Calculated results with some random noise added

| crystal | symmetry | case | method | remark | result |
|---|---|---|---|---|---|
| quartz (SiO2) | P3_221 | O self-interstitial paired with As substituting for Si | approximate HSE06 | - | binding energy for (As_Si-O_i)[+1] formed from As_Si[+1] + O_i[0] (positive if bound) 0.13 eV |
| Si | - | Ge at a substitutional site paired with Bi at a substitutional site | approximate HSE06 | - | binding energy for neutral defects (positive if bound) -0.31 eV |
| 4H-SiC | - | S substituting for C paired with B substituting for Si | approximate HSE06 | - | binding energy for neutral defects (positive if bound) 4.07 eV |
| wurtzite ZnO | P63mc | In on Zn's site next to a vacancy of O | approximate HSE06 | - | binding energy for (In_Zn-V_O)[+1] formed from In_Zn[+1] + V_O[0] (positive if bound) 0.89 eV |
| wurtzite AlN | P63mc | O on N's site next to a vacancy of Al | approximate HSE06 | v_Al can rearrange into a lower defect | binding energy for (O_N-V_Al)[0] formed from O_N[+1] + V_Al[−1] (positive if bound) 1.92 eV |
| zircon (ZrSiO4) | - | La substituting for Zr paired with F substituting for O | approximate HSE06 | - | binding energy for (F_O-La_Zr)[0] formed from F_O[+1] + La_Zr[−1] (positive if bound) 0.77 eV |
| monoclinic HfO2 | - | H in an interstitial position paired with S substituting for O | approximate HSE06 | a level of S_O–H_i may be missing | binding energy for (S_O-H_i)[+1] formed from S_O[0] + H_i[+1] (positive if bound) 1.09 eV |
| monoclinic ZrO2 | P21/c | Ge on Zr's site next to Hf on Zr's site | approximate HSE06 | - | binding energy for Fermi level at the conduction band minimum (positive if bound) -0.28 eV |